Surrogate-model predictions

diamond cubic Si in Fd-3m, vacancy of Si next to interstitial Na by ML-HSE -> binding energy (positive if they attract) (between neutral defects) 1.45 eV
m-hafnium oxide, Fe-on-Hf substitution complexed with Cu at an interstitial site by ML-estimated HSE -> binding energy (positive if they attract) (Fe_Hf(+1) + Cu_i(+2) → Fe_Hf–Cu_i(+3)) 0.29 eV
C in Fd-3m, Be on C's site next to Ga on C's site by ML-predicted HSE -> binding energy (positive if they attract) (between neutral defects) 4.57 eV
diamond-cubic germanium in Fd-3m, Li at an interstitial site complexed with Na at an interstitial site by ML-predicted HSE -> binding energy (positive if they attract) (between neutral defects) 0.05 eV
alpha-alumina in R-3c, B-on-Al substitution complexed with H at an interstitial site by ML-HSE -> binding energy (positive if they attract) (B_Al(0) + H_i(+1) → B_Al–H_i(+1)) 0.99 eV
2H-aluminum nitride, Si-on-Al substitution complexed with a Te-on-N substitution by ML-predicted HSE -> binding energy (positive if they attract) (Si_Al(+1) + Te_N(+1) → Si_Al–Te_N(+2)) -0.37 eV
rutile tin dioxide, C-on-Sn substitution complexed with a Se-on-O substitution by ML-predicted HSE -> binding energy (positive if they attract) (Fermi level at the conduction band's bottom) 1.49 eV
4H-silicon carbide in P63mc, Sb-on-C substitution complexed with O at an interstitial site by ML-predicted HSE -> binding energy (positive if they attract) (Sb_C(+1) + O_i(0) → Sb_C–O_i(+1)) 0.12 eV